# Surrogate-model predictions for known or invented materials (not simulated directly)

Calculations on a Sn_{i} center in SnSiO4 (space group C2221) with ML-HSE (remark: further charges may be stable) yield a (1+/0) donor level above the valence band of 3.88 eV. Calculations on a Si_{i} center in SiOS (space group C2221) with ML-HSE (remark: further charges may be stable) yield a (1+/0) donor level above the valence band of 2.73 eV. With ML-HSE, we obtain for C vacancy in C12H12Br2CdV2O2 (space group P-1) (remark: further charges may be stable) a (1+/0) donor level above the valence band of 0.45 eV. With ML-r2SCAN with HSE06 band edges, we obtain for a Tm_{Zn} center in MgZnO2 (space group P3m1) (remark: further charges may be stable; 4f levels left out) a (1+/0) donor level above the valence band of 3.44 eV. With ML-DD-RSH-CAM, we obtain for a N_{O} center in Sr3Ge2O7 (space group P21/c) (remark: further charges may be stable) a (1+/0) donor level above the valence band of 2.83 eV. With ML-r2SCAN with HSE06 band edges, we obtain for interstitial H in TeO2 (space group Pnnm) (remark: further charges may be stable) a (1+/0) donor level above the valence band of 2.71 eV. Calculations on F on Se's site in Cs2CeBi2Se6 (space group C2/m) with ML-r2SCAN+rVV10 with HSE06 band edges (remark: further charges may be stable) yield a (1+/0) donor level above the valence band of 1.17 eV. Calculations on a H_{i} center in NaCuSe (space group P63/mmc) with ML-HSE (remark: further charges may be stable) yield a (1+/0) donor level above the valence band of 0.19 eV. Calculations on Nb on Sn's site in KCuSnTe2 (space group Pnma) with ML-HSE (remark: further charges may be stable) yield a (1+/0) donor level above the valence band of 0.28 eV. Calculations on a Cr_{Mg} center in MgZn3S4 (space group I-42m) with ML-r2SCAN with HSE06 band edges (remark: further charges may be stable) yield a (1+/0) donor level above the valence band of 1.34 eV. With ML-r2SCAN with HSE06 band edges, we obtain for a V_{O} center in Sr8La3LuTa4O24 (space group P1) (remark: further charges may be stable) a (1+/0) donor level above the valence band of 4.40 eV. With ML-r2SCAN with HSE06 band edges, we obtain for an O_{i} center in NiZn7O8 (space group P3m1) (remark: further charges may be stable) a (1+/0) donor level above the valence band of 0.65 eV.